Ga4B4SbAs5P2 (space group C2, monoclinic), As_{i}, in the growth that favours it most; ML-r2SCAN+rVV10 with HSE06 band edges (remark: further charges may be stable); formation energy with the Fermi level at midgap 4.56 eV
AlMg3P3 (space group Cmce, orthorhombic), V_{Al}, in the growth that favours it most; ML-r2SCAN+rVV10 with HSE06 band edges (remark: further charges may be stable); formation energy with the Fermi level at midgap 2.41 eV
Cd2TeSe (space group I-42d, tetragonal), Se_{Cd}, in the growth that favours it most; ML-r2SCAN+rVV10 with HSE06 band edges (remark: further charges may be stable); formation energy with the Fermi level at midgap 1.87 eV
Cu3Ag3P2S8 (space group P1, triclinic), H_{i}; an ML model of the study of a defect (r2SCAN, against HSE06's band edges) (remark: further charges may be stable); defect formation energy at mid-gap under the most favorable growth conditions 1.76 eV
orthorhombic perovskite barium titanium oxide, H_{i}; an ML model of the study of a defect (r2SCAN, against HSE06's band edges, with one trapped carrier's self-interaction removed) (remark: further charges may be stable); defect formation energy at mid-gap under the most favorable growth conditions 0.49 eV
chalcopyrite BeSiP2, H_{i}; an ML model of the study of a defect (r2SCAN, against HSE06's band edges) (remark: further charges may be stable); defect formation energy at mid-gap under the most favorable growth conditions 1.88 eV
Sc3GaTe6 (space group Cmc21), Zn on Ga's site, in the growth that favours it most; ML-r2SCAN+rVV10 with HSE06 band edges (remark: further charges may be stable); formation energy with the Fermi level at midgap 0.02 eV
double perovskite lanthanum magnesium titanate, N_{O}, in the growth that favours it most; ML-r2SCAN with HSE06 band edges (remark: further charges may be stable); formation energy with the Fermi level at midgap 1.56 eV
NaAgSnTe2 (space group Pnma), interstitial Cu; an ML model of the study of a defect (r2SCAN+rVV10, against HSE06's band edges) (remark: further charges may be stable); defect formation energy at mid-gap under the most favorable growth conditions 0.87 eV
ThK2Si3O9 (space group P6_3/m, hexagonal), V_{O}, in the growth that favours it most; ML-r2SCAN with HSE06 band edges (remark: further charges may be stable); formation energy with the Fermi level at midgap 1.06 eV
Al14P8Te9 (space group P21), V on Al's site; an ML model of the study of a defect (r2SCAN, against HSE06's band edges) (remark: further charges may be stable); defect formation energy at mid-gap under the most favorable growth conditions 1.26 eV
NbNaO2 (space group P6_3/mmc, hexagonal), V_{O}, in the growth that favours it most; ML-r2SCAN with HSE06 band edges (remark: further charges may be stable); formation energy with the Fermi level at midgap 1.34 eV
Ag2Al2Te3Se (space group C2), Nd on Ag's site, in the growth that favours it most; ML-r2SCAN+rVV10 with HSE06 band edges (remark: further charges may be stable); formation energy with the Fermi level at midgap 2.86 eV
Rb13Ag2P5 (space group Cmcm), O on P's site, in the growth that favours it most; ML-r2SCAN+rVV10 with HSE06 band edges (remark: further charges may be stable); formation energy with the Fermi level at midgap 1.18 eV
NbMnTe (space group F-43m, cubic), V_{Nb}, in the growth that favours it most; ML-r2SCAN+rVV10 with HSE06 band edges (remark: further charges may be stable); formation energy with the Fermi level at midgap 1.60 eV
BS2 (space group P31m), Ge on B's site; an ML model of the study of a defect (r2SCAN+rVV10, against HSE06's band edges) (remark: further charges may be stable); defect formation energy at mid-gap under the most favorable growth conditions 1.59 eV
Bi2Ge3O9 (space group P6_3/m, hexagonal), F_{O}, in the growth that favours it most; ML-r2SCAN with HSE06 band edges (remark: further charges may be stable); formation energy with the Fermi level at midgap 0.52 eV
AlGa2AsTe3 (space group Pc, monoclinic), V_{Al}, in the growth that favours it most; ML-r2SCAN+rVV10 with HSE06 band edges (remark: further charges may be stable); formation energy with the Fermi level at midgap 1.45 eV
Ra4SeS3 (space group Cmmm, orthorhombic), As_{Se}, in the growth that favours it most; ML-r2SCAN+rVV10 with HSE06 band edges (remark: further charges may be stable); formation energy with the Fermi level at midgap 0.64 eV
ZnZrN2 (space group I41/amd), Al on Zr's site; an ML model of the study of a defect (r2SCAN, against HSE06's band edges) (remark: further charges may be stable); defect formation energy at mid-gap under the most favorable growth conditions 1.51 eV
polonium dioxide (space group Fm-3m, cubic), Cu_{Po}, in the growth that favours it most; ML-r2SCAN with HSE06 band edges (remark: further charges may be stable); formation energy with the Fermi level at midgap 1.20 eV
yttrium hafnate (space group C2/m, monoclinic), Y_{Hf}, in the growth that favours it most; ML-r2SCAN with HSE06 band edges (remark: further charges may be stable); formation energy with the Fermi level at midgap 0.53 eV
calcium metagermanate (space group P4/ncc, tetragonal), Sb_{Ge}, in the growth that favours it most; ML-r2SCAN with HSE06 band edges (remark: further charges may be stable); formation energy with the Fermi level at midgap 0.06 eV
SnCdCu2S2Se2 (space group C2, monoclinic), Se_{S}, in the growth that favours it most; ML-r2SCAN+rVV10 with HSE06 band edges (remark: further charges may be stable); formation energy with the Fermi level at midgap 0.00 eV